## amorphous Hf62Sr38 oxide
ML-r²SCAN with HSE06's shift results
remark: a learned potential made the glass; this method failed a lab check
estimated E$_g$ (Tauc): 5.45 eV

## La$_3$Au$_2$N [Cmcm]
ML-DFT (r2SCAN) results
electron-phonon resistivity at 300 K: 115 uOhm cm

## GaN(000$\bar{1}$) with a ZrPt$_3$ overlayer
ML-r²SCAN with HSE06 band edges results
remark: this method failed a lab check
Schottky barrier height for electrons: 1.31 eV

## GaSb$_{0.875}$As$_{0.125}$/In$_{0.125}$Al$_{0.875}$As$_{0.5}$Sb$_{0.5}$ heterojunction (substrate: InAs(110))
ML-HSE06+SOC results
remark: this method failed a lab check
E$_v$(GaAs$_{0.125}$Sb$_{0.875}$) - E$_v$(In$_{0.125}$Al$_{0.875}$As$_{0.5}$Sb$_{0.5}$): 0.57 eV

## Te7O6F30 [R-3], O vacancy
ML-DD-RSH-CAM results
remark: further charges may be stable
transition level ε(0/+) measured from the VBM: 4.29 eV

## ErGa2 on O-terminated diamond(001)
ML-r²SCAN with HSE06 band edges results
remark: this method failed a lab check; 4f levels left out
Schottky barrier height for electrons: 3.81 eV

## β-AlIn0.25Ga0.75O3/β-AlGaO3 on β-Al0.75In0.25GaO3(010)
an ML model of a dielectric-dependent hybrid+SOC results
remark: this method failed a lab check
E$_c$(β-AlGaO$_3$) - E$_c$(β-AlIn$_{0.25}$Ga$_{0.75}$O$_3$): 0.47 eV

## RuPd$_3$(110) slab [Pm$\bar{3}$m]
ML-RPBE results
RPBE adsorption energy of OH: 0.17 eV

## ZnRh$_2$Be(210) slab [Fm$\bar{3}$m]
an ML model of the study of adsorption in HSE06 (starting from r²SCAN's structures) results
S adsorption energy (HSE06): -2.06 eV

## amorphous W$_{0.64}$Si$_{0.23}$Ta$_{0.09}$Zr$_{0.04}$
ML-DFT (r2SCAN) results
remark: a learned potential made the glass; the modulus is about 15% above a fully relaxed glass's
modulus of elasticity: 222 GPa

## GaN/In0.125Al0.4375Ga0.4375N on AlN(0001)
ML-HSE06+SOC results
remark: this method failed a lab check
E$_c$(In$_{0.125}$Al$_{0.4375}$Ga$_{0.4375}$N) - E$_c$(GaN): 0.04 eV

## 3C-SiC(001) with a Cu$_2$Sb overlayer
ML-r²SCAN with HSE06 band edges results
remark: this method failed a lab check
Schottky barrier height for electrons: 0.39 eV

## NaAg2NbSe4 [Ama2], (010) surface
ML-r²SCAN+rVV10 results
γ$_{surf}$: 0.24 J m⁻²

## In$_{0.0625}$Ga$_{0.9375}$As$_{0.875}$P$_{0.125}$/In$_{0.4375}$Al$_{0.4375}$Ga$_{0.125}$P heterojunction (substrate: GaAs(001))
ML-HSE06+SOC results
remark: this method failed a lab check
E$_v$(In$_{0.0625}$Ga$_{0.9375}$As$_{0.875}$P$_{0.125}$) - E$_v$(In$_{0.4375}$Al$_{0.4375}$Ga$_{0.125}$P): 0.69 eV

## a-Zr$_{0.6}$Sc$_{0.4}$O$_{1.8}$ in contact with Ge
ML-r²SCAN with hybrid band edges results
remark: a learned potential made the glass; this method failed a lab check
conduction band discontinuity (barrier for electrons): 2.33 eV

## Sr$_2$CaFeB$_2$S$_9$ [P1]
ML-hybrid DFT (HSE06) results
electronic dielectric constant: 5.31

## Zr$_2$CBi$_2$ [R$\bar{3}$m], Bi$_{i}$ migration, path: the easiest
ML-r²SCAN on a learned potential's paths results
activation energy for migration: 0.32 eV

## amorphous Zr$_{0.35}$Hf$_{0.27}$Ca$_{0.26}$Mo$_{0.12}$
ML-DFT (r2SCAN) results
remark: a learned potential made the glass
gravimetric density: 6.41 g cm⁻³

## P42/nmc HgI2(001) on Pbam PbZrO3(100)
ML-r²SCAN+rVV10 with HSE06 band edges results
E$_v$(HgI$_2$) - E$_v$(PbZrO$_3$): -0.54 eV

## Cs2LiScF6 [Fm-3m]
ML-DFT (r2SCAN) results
hole effective mass: 7.1 m0

## SrZnSb$_2$ [I4/mmm]
ML-r²SCAN+rVV10 results
ΔH$_f$: -0.69 eV per atom

## Al$_{11}$Cu$_{10}$Ru$_6$ [Amm2], pair of Al_Ru and Ru_Al antisite defects, charge: 0
ML-DFT (r2SCAN) results
close anti-site pair energy: 0.78 eV

## LaSb(100)/Be$_2$C(111), lattice match 2
ML-r²SCAN+rVV10 with HSE06 band edges results
remark: this method failed a lab check
Schottky barrier height for electrons: 1.40 eV

## Mn [I-43m], dilute As solute
ML-DFT (r2SCAN) results
impurity solution energy relative to its pure element: -0.68 eV